Values estimated by a neural network for possibly hypothetical materials:

amorphous Ti48In32As20 oxide; ML-r²SCAN+rVV10 (remark: a learned potential made the glass); Young's modulus: 100 GPa
a-Fe69Cr9B22 (at.%); ML-r²SCAN (remark: a learned potential made the glass; the modulus is about 15% above a fully relaxed glass's); Young's modulus: 176 GPa